Formula & Space group & Functional & Remark & Result \\
\hline
amorphous Ta2O5/La2O3-doped SiO2 (2.6 mol% Ta2O5 and 1 mol% La2O3) & - & ML-DFT (r2SCAN) & a learned potential made the glass & predicted gap with tail states 4.80 eV \\
Si(110)–TiAl2 interface, with segregated Zr & - & ML-r²SCAN with HSE06 band edges & this method failed a lab check & electron barrier 0.32 eV \\
trigonal MnGa4CuSi2Pd3 & P-3m1 & ML-DFT (r2SCAN) & - & plasma frequency 4.82 eV \\
BaGa4Sb2O12 & I4/m & ML-DFT (r2SCAN) & - & mean linear thermal expansion at 300 K 6.1 ppm/K \\